Machine-learning estimates, not calculations

cubic TmAu(100)/tetragonal K2MgH4(001) junction | surrogate r2SCAN+rVV10 (remark: this method failed a lab check: work of separation) | work of separation 0.68 J/m²
P63mc InN(10-10) on Pm-3m BaSnO3(100) | surrogate r2SCAN+rVV10 | work of separation 1.69 J/m²
cubic SrHg(110)/orthorhombic CaTiO3(001) junction | surrogate r2SCAN+rVV10 (remark: this method failed a lab check: work of separation) | work of separation 1.45 J/m²
I41md NbAs(101) on Pnma Ru2Si(001) | surrogate r2SCAN+rVV10 | work of separation 3.77 J/m²
Pbcn AlTaO4(010) on Fm-3m PbTe(100) | surrogate r2SCAN+rVV10 | work of separation 0.74 J/m²
I41/amd Sn(110) on P21/m HfTe3(001) | surrogate r2SCAN+rVV10 | work of separation 0.56 J/m²
Fm-3m InTe(111) on P4/mmm MnAl(001) | surrogate r2SCAN+rVV10 | work of separation 1.82 J/m²
monoclinic La2Si2O7(001)/chalcopyrite CaGeN2(101) junction | surrogate r2SCAN+rVV10 | work of separation 2.1 J/m²
I4/mmm TiGa3(112) on Pnma Ru2Si(001) | surrogate r2SCAN+rVV10 | work of separation 3.66 J/m²
tetragonal Ti5Te4(100)/rhombohedral Sb(0001) junction | surrogate r2SCAN+rVV10 | work of separation 0.27 J/m²
monoclinic BiSe2(100)/cubic BeS(110) junction | surrogate r2SCAN+rVV10 | work of separation 0.43 J/m²
R-3c Fe2O3(10-11) on R-3c Al2O3(01-12) | surrogate r2SCAN+rVV10 | work of separation 2.03 J/m²
rhombohedral Al2O3(0001)/orthorhombic LaYO3(001) junction | surrogate r2SCAN+rVV10 | work of separation 2.12 J/m²
cubic BaSnO3(110)/rhombohedral NaTmS2(10-14) junction | surrogate r2SCAN+rVV10 | work of separation 0.89 J/m²
trigonal TiTe2(0001)/hexagonal Pt2Ge(10-11) junction | surrogate r2SCAN+rVV10 | work of separation 1.08 J/m²
B2 YAg(100)/cubic LaSb(100) junction | surrogate r2SCAN+rVV10 | work of separation 1.6 J/m²
P21/c CaTiSiO5(100) on R-3m Bi2Se3(0001) | surrogate r2SCAN+rVV10 | work of separation 0.29 J/m²
hexagonal TaSi2(0001)/CsCl-type LiTl(111) junction | surrogate r2SCAN+rVV10 | work of separation 1.95 J/m²
bcc Na(110)/monoclinic TaSe3(10-1) junction | surrogate r2SCAN+rVV10 | work of separation 1.11 J/m²
P63/mmc Ru(0001) on I-42d ZnSnSb2(110) | surrogate r2SCAN+rVV10 (remark: this method failed a lab check: work of separation) | work of separation 2.42 J/m²
Pm-3m ZrRh3(100) on I-4 ZnGa2Se4(100) | surrogate r2SCAN+rVV10 (remark: this method failed a lab check: work of separation) | work of separation 2.39 J/m²
cubic Laves phase ZrW2(111)/trigonal BeF2(10-11) junction | surrogate r2SCAN+rVV10 (remark: this method failed a lab check: work of separation) | work of separation 1.18 J/m²
C15 LuIr2(100)/hexagonal Nb5N6(10-10) junction | surrogate r2SCAN+rVV10 | work of separation 4.32 J/m²
L12 ScRh3(111)/hcp Lu(0001) junction | surrogate r2SCAN+rVV10 | work of separation 4.22 J/m²